Estimates, from a fitted model

ML-estimated refractive index:
Ba3AlB3OF16 = 1.43
RbRhF4 = 1.70
SrFeAgF7 = 1.56
NaGa(SO4)2 = 1.59
RbCoBr3 = 1.82
Ag2CInNaO5 = 1.90
Mg0.94Cu0.06F2 = 1.36
Li2MgBr4 = 1.76
Pb2CBr2S3 = 2.61
Ba2Li2LuClO4 = 1.87
Ba0.9Sr0.1ZrO3 = 2.08
RbTa0.4Nb0.6WO6 = 2.08
Li0.6Sn2As1.7P0.3 = 3.90
Ta9AsO25 = 2.16
K2Na2Eu4Sb2O13 = 1.87
TlPdCl3 (P63/mmc) = 2.11